Calculated results with some random noise added

monoclinic HfO2 in P21/c, S-for-O substitution complexed with a Sc-for-Hf substitution; approximate HSE (remark: a level of S_O–Sc_Hf may be missing); binding energy of the complex (> 0 is attractive) for neutral pair from neutral constituents 1.24 eV
4H-SiC, antisite C on the Si sublattice complexed with a Cl-for-C substitution; approximate HSE (remark: C_Si–Cl_C(-1) can rearrange into a lower defect; C_Si–Cl_C can rearrange into a lower defect); binding energy of the complex (> 0 is attractive) for C_Si^× + Cl_C′ → (C_Si-Cl_C)′ 2.55 eV